Rough figures, taken from calculations and perturbed at random

* 4H-SiC (P63mc), Cl_C-V_C pair: approximate HSE06 (remark: Cl_C–v_C(+1) has rearranged away from the named sites) transition level above valence band (+2/+1) 1.71 eV
* bulk hexagonal BN, Be_B-Mg_B complex: approximate HSE06 (remark: Be_B–Mg_B(0) has rearranged away from the named sites) reaction energy gain for Be_B(-1) + Mg_B(+1) → Be_B–Mg_B(0) 1.5 eV
* zinc-blende GaSb, Be in place of one Ga atom paired with a V_Sb vacancy: approximate HSE06 (remark: the host may rearrange around Be_Ga–v_Sb(-2)) ε(0/-2) above the valence band maximum 0.73 eV
* HfZrO4 (Pc), first-neighbour pair formed by Ta at a site normally held by Hf and one Mg atom in place of a host Hf atom, an ordered alloy: approximate HSE06 (remark: some electrons of Mg_Hf–Ta_Hf(-5) may be the host's own; Mg_Hf–Ta_Hf(-5) may not be converged; some electrons of Ta_Hf(-3) may be the host's own) fixed-charge binding energy for Mg_Hf(-2) + Ta_Hf(-3) → Mg_Hf–Ta_Hf(-5) -0.7 eV
* zinc-blende InP, 1NN complex of Mg on the In sublattice with Mg on the In sublattice: approximate HSE06 (remark: the host may rearrange around Mg_In–Mg_In(0)) binding energy with pair and constituents neutral 0.1 eV
* monoclinic HfO2, complex of the Lu_Hf substitutional defect and an extra Li atom between lattice sites at nearest-neighbour separation: approximate HSE06 binding energy (positive if they attract) (between neutral defects) 5.32 eV
* θ-Al2O3 (C2/m), Mg occupying one Al site and interstitial H side by side: approximate HSE06 CBM-referenced depth of ε(+1/0) 6.62 eV
* diamond cubic Si (Fd-3m), Ge on Si's site next to Zn on Si's site: approximate HSE06 position of the -1/-2 level above the VBM 0.91 eV